Estimated by a model fitted to DFT

- SiC (P63mc), Mn migration by the vacancy mechanism, 4H, on Si's site, paired with a vacancy of Si, charge -3: ML-predicted HSE06 migration barrier 3.82 eV